# Neural-network predictions for known or invented materials

We ran ML-HSE06 + spin-orbit coupling on the Ga0.25Al0.75P/Al0.125Ga0.875As0.1875P0.8125 heterojunction, (001) orientation, at the in-plane lattice constant of GaAs (remark: this method failed a lab check) and found that its conduction band discontinuity ΔEc (positive if higher in Al0.125Ga0.875As0.1875P0.8125) is 0.29 eV. We ran ML-r2SCAN on a learned potential's paths on O migration by the vacancy mechanism in Ba3Hf2O7 (space group Cmcm) (charge: -2, path: the easiest) and found that its diffusion barrier is 0.66 eV. We ran ML-DD-RSH-CAM on Ta on O's site in Ba2Sc2(B2O5)(BO3)2 (space group C2/c) (remark: further charges may be stable) and found that its (+/0) level relative to the valence band maximum is 5.01 eV. We ran ML-r2SCAN on amorphous In52Ge30Zn10Sn8 oxide (remark: a learned potential made the glass) and found that its static relative permittivity is 13.5. When Mg3In3Ga2 (space group C2/m) is calculated with ML-r2SCAN, the E_f is -0.06 eV atom⁻¹. When amorphous Fe81Mg15B4 (at.%) is calculated with ML-r2SCAN (remark: a learned potential made the glass; the modulus is about 15% above a fully relaxed glass's), the modulus of elasticity in tension is 114 GPa. When BaAl2HfO6 (space group C2/c) is calculated with ML-r2SCAN+rVV10, the static k value is 11.2. When 2H delafossite AlAgO2 is calculated with ML-r2SCAN, the estimated E_gap is 1.91 eV. We ran ML-r2SCAN on the ordered ZnSe0.5Te0.5(001) surface (space group I-42d) and found that its γ_surf is 0.51 J m⁻². We ran ML-r2SCAN on a CaOs gate on HfO2 (remark: a learned potential made the glass; this method failed a lab check) and found that its effective work function is 3.30 eV. When amorphous Al0.55Ca0.29Si0.16O0.574N0.574 is calculated with ML-r2SCAN+rVV10 (remark: a learned potential made the glass), the density (d) is 2.98 g/cm^3. When the In0.625Al0.0625Ga0.3125As/In0.4375Al0.1875Ga0.375As heterojunction, (001) orientation, at the in-plane lattice constant of InAs is calculated with ML-HSE06 + spin-orbit coupling (remark: this method failed a lab check), the valence band discontinuity ΔEv (positive if higher in In0.625Al0.0625Ga0.3125As) is 0.00 eV.